Surrogate-model predictions

TbMg(110) covered by α-W(111)
functional: surrogate r2SCAN+rVV10
W_sep: 3.17 J/m²

LaCuOSe(101) covered by ScGe(001)
functional: surrogate r2SCAN+rVV10
remark: this method failed a lab check: work of separation
W_sep: 1.75 J/m²

HfH2(101) covered by YMg(110)
functional: surrogate r2SCAN+rVV10
W_sep: 2.11 J/m²

RbF(100) covered by CuScO2(11-20)
functional: surrogate r2SCAN+rVV10
W_sep: 0.96 J/m²

Pa-3 CuS2(100) on Ibam SiS2(010)
functional: surrogate r2SCAN+rVV10
remark: this method failed a lab check: work of separation
W_sep: 0.33 J/m²

MoO2(010) covered by Na(110)
functional: surrogate r2SCAN+rVV10
remark: this method has passed no lab check, and failed one on pairs that react
W_sep: 1.6 J/m²

CuGaTe2(110) covered by NaInSe2(10-14)
functional: surrogate r2SCAN+rVV10
W_sep: 0.43 J/m²

Hf5Te4(110) covered by Mo2B(001)
functional: surrogate r2SCAN+rVV10
W_sep: 2.25 J/m²